Machine-learning estimates, not calculations

formula  theory  remark  ideal work of separation [J/m^2]
film of TaC(100) on Mg₂Si(111)  ML-r2SCAN+rVV10  this method failed a lab check: work of separation  1.04
film of TbAs(100) on monoclinic Al₂O₃(100)  ML-r2SCAN+rVV10  this method failed a lab check: work of separation  0.48